Estimated by a model fitted to DFT

a W2C (101)/Rb2PtCl6 (111) junction was studied in ML-r²SCAN+rVV10 (remark: this method failed a lab check: work of separation), where its ideal work of separation (W$_{sep}$) equals 1.65 J/m².

Within ML-r²SCAN+rVV10, NdPt$_{2}$(100) with an Ag(100) overlayer is found to have an ideal work of separation (W$_{sep}$) of 2.28 J/m².

Re(0001)/β-gallia-structured Al$_{2}$O$_{3}$(100) was studied in ML-r²SCAN+rVV10 (remark: this method failed a lab check: a work of adhesion's change between two substrates), where its separation work equals 0.84 J/m².

Within ML-r²SCAN+rVV10, SrTiO$_{3}$(110) with a CuInSe$_{2}$(110) overlayer is found to have an ideal work of separation (W$_{sep}$) of 0.97 J/m².

Within ML-r²SCAN+rVV10, P63mc Ru7B3(0001) on Fm-3m Ir(111) is found to have an ideal work of separation (W$_{sep}$) of 5.18 J/m².

KDyS$_{2}$(10$\bar{1}$4) with an InGaP$_{2}$(112) [zincblende (110)] overlayer was studied in ML-r²SCAN+rVV10, where its ideal work of separation (W$_{sep}$) equals 0.58 J/m².

TaS$_{3}$(10$\bar{2}$) with a Ti$_{9}$Se$_{2}$(010) overlayer was studied in ML-r²SCAN+rVV10, where its ideal work of separation (W$_{sep}$) equals 1.96 J/m².

Co$_{2}$FeAl(111) with an In(101) overlayer was studied in ML-r²SCAN+rVV10, where its ideal work of separation (W$_{sep}$) equals 2.63 J/m².

Within ML-r²SCAN+rVV10, Au(001)/Zr-ended Zr$_{2}$SnC(0001) (remark: this method has passed no lab check, and failed one on pairs that react) is found to have a separation work of 4.18 J/m².

Fm-3m GdSb(100) on Fd-3m Si(100) was studied in ML-r²SCAN+rVV10 (remark: this method failed a lab check: work of separation), where its ideal work of separation (W$_{sep}$) equals 1.54 J/m².

NbAs(101) with a Ta$_{4}$N$_{5}$(100) overlayer was studied in ML-r²SCAN+rVV10, where its ideal work of separation (W$_{sep}$) equals 2.26 J/m².

Within ML-r²SCAN+rVV10, Fm-3m Ag(111) on P63/mmc Na3As(10-10) (remark: this method failed a lab check: work of separation) is found to have an ideal work of separation (W$_{sep}$) of 0.7 J/m².

Within ML-r²SCAN+rVV10, Sr(111)/Y$_{2}$Si$_{2}$O$_{7}$(110) (remark: this method failed a lab check: a work of adhesion's change between two substrates) is found to have a separation work of 0.81 J/m².

ZrB$_{12}$(111) with a Cu$_{3}$Au(111) overlayer was studied in ML-r²SCAN+rVV10, where its ideal work of separation (W$_{sep}$) equals 3.76 J/m².

Within ML-r²SCAN+rVV10, Pmmm KAuO2(010) on Pbcm CaNb2O4(100) is found to have an ideal work of separation (W$_{sep}$) of 1.81 J/m².

Within ML-r²SCAN+rVV10, cubic HfO$_{2}$(110) with a FeCo(110) overlayer (remark: this method failed a lab check: work of separation) is found to have an ideal work of separation (W$_{sep}$) of 1.61 J/m².